Calculated results with some random noise added

## Ge, Ga–O complex (Ga_Ge–O_i)
approximate DFT-HSE06 results
binding energy (energy released on pairing) for Ga_Ge^{-} + O_i^{0} -> (Ga_Ge–O_i)^{-}: 0.03 eV

## C [Fd-3m], Ag migration by the interstitial mechanism, diamond-cubic, charge +1
approximate DFT-r2SCAN results
3D migration barrier: 4.16 eV

## cubic In2O3, Hf–Mg complex (Hf_In–Mg_In)
approximate DFT-HSE06 results
binding energy (energy released on pairing) for neutral pair from neutral constituents: 2.92 eV

## HfZrO4 [Pc, #7], Al–Ta complex (Al_Hf–Ta_Hf), chemically ordered alloy
approximate DFT-HSE06 results
remark: the host may rearrange around Al_Hf–Ta_Hf(+2)
transition level ε(2+/+) measured from the VBM: 0.19 eV

## 2H-WSe2, vacancy–H complex (V_Se–H_i)
approximate DFT-HSE06 results
transition level ε(+/0) measured from the VBM: 0.45 eV

## α-Al2O3 [R-3c], C on O's site next to Si on Al's site
approximate DFT-HSE06 results
transition level ε(0/-) measured down from the CBM: 3.18 eV

## hexagonal La2O3 [P-3m1], interstitial H next to interstitial H
approximate DFT-HSE06 results
transition level ε(2+/0) measured from the VBM: 2.46 eV

## baddeleyite-type HfO2, Al–H complex (Al_Hf–H_i)
approximate DFT-HSE06 results
transition level ε(0/2-) measured from the VBM: 5.09 eV

## cubic Y2O3 [Ia-3, #206], N–Si complex (N_O–Si_Y)
approximate DFT-HSE06 results
remark: N_O–Si_Y(+5) has rearranged away from the named sites; N_O–Si_Y(+5) may not be converged
transition level ε(5+/4+) measured from the VBM: 1.02 eV

## 2H-MoS2 [P63/mmc], P on S's site next to Se on S's site
approximate DFT-HSE06 results
remark: P_S–Se_S(-1) has its parts in two layers
binding energy (energy released on pairing) for P_S^{-} + Se_S^{0} -> (P_S–Se_S)^{-}: -0.12 eV

## α-quartz SiO2 [P3221, #154], Ga–S complex (Ga_Si–S_O)
approximate DFT-HSE06 results
binding energy (energy released on pairing) for EF at midgap: 0.89 eV

## rutile (TiO2), F–vacancy complex (F_O–V_Ti)
approximate DFT-HSE06 results
remark: sensitive to the host's soft mode; the host may rearrange around F_O–v_Ti(+1); F_O–v_Ti can rearrange into a lower defect
transition level ε(+/3-) measured from the VBM: 0.96 eV

## wurtzite GaN [P63mc], Mn on Ga's site next to S on N's site
approximate DFT-HSE06 results
transition level ε(+/0) measured from the VBM: 0.26 eV

## zinc-blende BN, S–Si complex (S_N–Si_B)
approximate DFT-HSE06 results
transition level ε(2+/+) measured from the VBM: 4.2 eV

## monoclinic ZrO2, Hf–Sc complex (Hf_Zr–Sc_Zr)
approximate DFT-HSE06 results
binding energy (energy released on pairing) for Hf_Zr^{0} + Sc_Zr^{-} -> (Hf_Zr–Sc_Zr)^{-}: 0.26 eV

## monoclinic Ga2O3, Ti–Zr complex (Ti_Ga–Zr_Ga)
approximate DFT-HSE06 results
binding energy (energy released on pairing) for neutral pair from neutral constituents: 0.28 eV

## CdTe, Ga–In complex (Ga_Cd–In_Cd)
approximate DFT-HSE06 results
binding energy (energy released on pairing) for Ga_Cd^{+} + In_Cd^{+} + 2 e⁻ -> (Ga_Cd–In_Cd)^{0}: -0.2 eV

## ZnSe, V_Zn-mediated Ti_Zn diffusion, neutral
approximate DFT-r2SCAN results
3D migration barrier: 0.84 eV

## zinc-blende GaP [F-43m], Zn on Ga's site next to interstitial H
approximate DFT-HSE06 results
binding energy (energy released on pairing) for EF at midgap: 0.74 eV

## tetragonal SnO, N–Y complex (N_O–Y_Sn)
approximate DFT-HSE06 results
remark: N_O–Y_Sn(0) has rearranged away from the named sites
binding energy (energy released on pairing) for neutral pair from neutral constituents: 0.79 eV

## wurtzite AlN [P63mc], Y on Al's site next to Y on Al's site
approximate DFT-HSE06 results
transition level ε(0/-) measured from the VBM: 5.11 eV

## ZnO, F–H complex (F_O–H_i)
approximate DFT-HSE06 results
remark: F_O–H_i(+2) is lower with its parts further apart
transition level ε(2+/0) measured from the VBM: 2.82 eV

## 3C-SiC [F-43m, #216], B–B complex (B_C–B_C)
approximate DFT-HSE06 results
remark: at or just beyond a band edge in HSE06
transition level ε(4+/+) measured from the VBM: 0.31 eV

## HfSiO4 [I41/amd, #141], Ge interstitial migration, zircon-type, +4 charge state
approximate DFT-r2SCAN results
remark: r2SCAN's barrier changed by +0.46 eV from the smaller supercell to the larger, so it may not be converged in the cell's size
migration barrier Em in the [0 0 1] direction: 1.3 eV

## InGaZnO4 [P2/m, #10], Li–vacancy complex (Li_Zn–V_Ga), chemically ordered alloy
approximate DFT-HSE06 results
remark: the host may rearrange around Li_Zn–v_Ga(-1); Li_Zn–v_Ga(-3) can rearrange into a lower defect; Li_Zn–v_Ga can rearrange into a lower defect
transition level ε(-/3-) measured from the VBM: 2.08 eV

## CaF2 [Fm-3m, #225], Na–Na complex (Na_Ca–Na_Ca)
approximate DFT-HSE06 results
binding energy (energy released on pairing) for neutral pair from neutral constituents: 0.21 eV

## Si, Sb–Cl complex (Sb_Si–Cl_i)
approximate DFT-HSE06 results
remark: Sb_Si–Cl_i(+2) is lower with its parts further apart
transition level ε(2+/0) measured from the VBM: 0.44 eV

## LiTaO3 [R3c], In migration by the interstitial mechanism, rhombohedral, charge +3
approximate DFT-HSE06 results
migration barrier in the (0 0 1) plane: 3.73 eV

## GaSb, Mn interstitial migration, +2 charge state, unpaired electrons: 5
approximate DFT-r2SCAN results
3D migration barrier: 0.53 eV

## sphalerite (ZnS), sulfur divacancy (V_S–V_S)
approximate DFT-HSE06 results
transition level ε(0/2-) measured from the VBM: 2.55 eV

## rutile GeO2 [P42/mnm, #136], Si–vacancy complex (Si_Ge–V_Ge)
approximate DFT-HSE06 results
remark: the host may rearrange around Si_Ge–v_Ge(0); Si_Ge–v_Ge can rearrange into a lower defect; v_Ge(0) can rearrange into a lower defect; the host may rearrange around v_Ge(0); v_Ge can rearrange into a lower defect
binding energy (energy released on pairing) for neutral pair from neutral constituents: 0.08 eV

## tetragonal SrTiO3 [I4/mcm, #140], Nb–vacancy complex (Nb_Ti–V_Sr)
approximate DFT-HSE06 results
remark: sensitive to the host's soft mode; the perfect host can distort, which the reference lacks
binding energy (energy released on pairing) for Nb_Ti^{+} + V_Sr^{2-} -> (Nb_Ti–V_Sr)^{-}: 0.17 eV